Estimated by a model fitted to DFT

When a complex of a Sc atom occupying a Ge site and substitutional Sc on the Ge sublattice in quartz-type GeO2 is calculated with surrogate HSE06, the pair binding energy (Sc_Ge(0) + Sc_Ge(+1) → Sc_Ge–Sc_Ge(+1)) is 1.7 eV.
When Al occupying one Mo site next to O at an interstitial site in molybdenite (MoS2) (P63/mmc) is calculated with estimated HSE06, the fixed-charge binding energy for Al_Mo(-1) + O_i(0) + h⁺ → Al_Mo–O_i(0) is 0.49 eV.
We ran ML-r2SCAN on interstitial Fe diffusion in Sc2O3 (Ia-3) (bixbyite, charge +3) and found that its migration energy is 1.51 eV.
When the +1 state of Cr on interstitial sites in CaF2 (Fm-3m) (fluorite-type) is calculated with surrogate r2SCAN, the rate-limiting migration barrier is 1.88 eV.